Learned estimates of DFT results (not calculations):

Calculations on SnMgAg2Se2S2 (C2, No. 5) with ML-r2SCAN and r2SCAN+rVV10 yield a reflectivity below the band gap of 0.19.
Calculations on In2ZnO2S2 (C2, No. 5) with ML-HSE yield a reflectivity below the band gap of 0.14.
Calculations on Zn2Cd3TeS4 (Imm2, No. 44) with ML-r2SCAN and r2SCAN+rVV10 yield a reflectivity below the band gap of 0.18.
Calculations on Au2S4O11 (C2/c, No. 15) with ML-r²SCAN yield a reflectivity below the band gap of 0.09.
With ML-r2SCAN and r2SCAN+rVV10, we obtain for Zn2TeSe (R3m, No. 160) a reflectivity below the band gap of 0.21.
With ML-r2SCAN+rVV10 and PBEsol+U, we obtain for Cd3Tl3Na2RbSe9 (C2/m, No. 12) a reflectivity below the band gap of 0.24.
With ML-HSE, we obtain for AgAlCl4 (P-42c) a reflectivity below the band gap of 0.057.
With ML-PBEsol+U, we obtain for MgSb3O8 (Cm, No. 8) a reflectivity below the band gap of 0.14.
Calculations on MoZnO3F2 (P21/m, No. 11) with ML-HSE yield a reflectivity below the band gap of 0.09.
Calculations on BiTlS3 (Pnma, No. 62) with ML-r2SCAN and r2SCAN+rVV10 yield a reflectivity below the band gap of 0.28.
Calculations on BiO2 (bismuth tetroxide) (Pnnm, No. 58) with ML-r2SCAN and HSE06 yield a reflectivity below the band gap of 0.17.
Calculations on Ag4TeO5 (C2/c, No. 15) with ML-HSE yield a reflectivity below the band gap of 0.15.
With ML-HSE, we obtain for MoSnMnO6 (P42nm, No. 102) a reflectivity below the band gap of 0.18.
With ML-HSE, we obtain for Na2KSbF6 (R3, No. 146) a reflectivity below the band gap of 0.037.
With ML-r²SCAN, we obtain for Al2Mg2CaN4 (Cm, No. 8) a reflectivity below the band gap of 0.14.
Calculations on Na2Sr3Si3O10 (C2/c) with ML-HSE yield a reflectivity below the band gap of 0.055.
With ML-HSE, we obtain for MoCaN2 (P63/mmc, No. 194) a reflectivity below the band gap of 0.31.
With ML-HSE, we obtain for CdZn3Ge4N8 (Cmm2, No. 35) a reflectivity below the band gap of 0.16.
With ML-HSE, we obtain for ZnNaN (F-43m, No. 216) a reflectivity below the band gap of 0.16.
With ML-r²SCAN, we obtain for Ge6SnWSe8 (F-43m, No. 216) a reflectivity below the band gap of 0.32.
Calculations on Zn2K3Sb3 (P21/m, No. 11) with ML-HSE yield a reflectivity below the band gap of 0.24.
Calculations on MnYRbSe3 (Cmcm, No. 63) with ML-r2SCAN+rVV10 and HSE06 yield a reflectivity below the band gap of 0.14.
With ML-r2SCAN+U and HSE06, we obtain for Ra2VSi3As2Ru6O28 (P-1) a reflectivity below the band gap of 0.15.
With ML-r2SCAN+U+rVV10 and PBEsol+U, we obtain for Hf3Se5S2 (P21212, No. 18) a reflectivity below the band gap of 0.29.
With ML-HSE, we obtain for PbSn3FeSr4O14 (R32, No. 155) a reflectivity below the band gap of 0.15.
With ML-r²SCAN, we obtain for Li5V2Ag5Te2O8 (P-1) a reflectivity below the band gap of 0.17.
With ML-r2SCAN and r2SCAN+rVV10, we obtain for La2PdSe3 (Pnma) a reflectivity below the band gap of 0.28.
With ML-r2SCAN and r2SCAN+rVV10, we obtain for LiAlCl4 (lithium aluminum chloride) (P-42c, No. 112) a reflectivity below the band gap of 0.049.
With ML-r2SCAN and PBEsol+U, we obtain for BiCaS2Br (P1) a reflectivity below the band gap of 0.19.
Calculations on ZnGeOS2 (P212121, No. 19) with ML-r²SCAN yield a reflectivity below the band gap of 0.13.
Calculations on CdCrO4 (cadmium chromate) (C2/m, No. 12) with ML-HSE yield a reflectivity below the band gap of 0.09.
Calculations on RhZnSr2O6 (I4/m, No. 87) with ML-HSE yield a reflectivity below the band gap of 0.22.